{"compound": "amorphous Al0.9Er0.1O1.5/4H-SiC interface", "method": "ML-r²SCAN with hybrid band edges", "remark": "a learned potential made the glass; this method failed a lab check; 4f levels left out", "CBO (Al0.9Er0.1O1.5 − 4H-SiC) [eV]": 0.94}
{"compound": "Sr10Cd5W3Mo2O30", "space_group": "#87", "method": "ML-r²SCAN", "average electron effective mass [m_e]": 2.69}
{"compound": "SrCoGe3", "space_group": "#15", "method": "ML-r²SCAN", "shear modulus of elasticity [GPa]": 39.0}
{"compound": "Nb5Cu4Pb5", "space_group": "#217", "method": "ML-r²SCAN+U", "bulk elastic modulus [GPa]": 107}
{"compound": "rhombohedral IrF3 (0001) with a tetragonal RuO2 (100) overlayer", "method": "ML-r²SCAN+rVV10 with HSE06 band edges", "remark": "this method failed a lab check", "Schottky barrier height for electrons [eV]": 2.22}
{"compound": "Ba3Sn3N4", "space_group": "#107", "method": "ML-r²SCAN", "plasma frequency [eV]": 1.32}
{"compound": "Mg2Pd13", "space_group": "P-1", "method": "ML-r²SCAN", "plasma frequency [eV]": 3.90}
{"compound": "Mg3HgSe4", "space_group": "#31", "method": "ML-r²SCAN+rVV10", "remark": "without LO-TO splitting", "highest Γ-point phonon frequency [cm-1]": 304}
{"compound": "amorphous Al72Mg20Ta8 oxide", "method": "ML-r²SCAN", "remark": "a learned potential made the glass", "predicted E_gap (incl. tail states) [eV]": 4.04}
{"compound": "Sc4Co3RuAl4", "space_group": "#115", "method": "ML-r²SCAN", "bulk elastic modulus [GPa]": 107}
{"compound": "Na3Th(NO4)(N2O7)", "space_group": "P-1", "system": "(010) surface, from the bulk band edges", "method": "ML-HSE06", "ionization potential [eV]": 8.01}
{"compound": "Pt3Au4Ge", "space_group": "#166", "method": "ML-r²SCAN", "shear modulus of elasticity [GPa]": 23.1}